Calculated results with some random noise added

approximate HSE06 hybrid DFT run on 4H-silicon carbide, O at an interstitial site complexed with the C self-interstitial (O(i)–C(i)) finished: binding energy E_b (C(i)^•• + O(i)^× ⇌ (C(i)-O(i))^••, > 0 is attractive) = 3.1 eV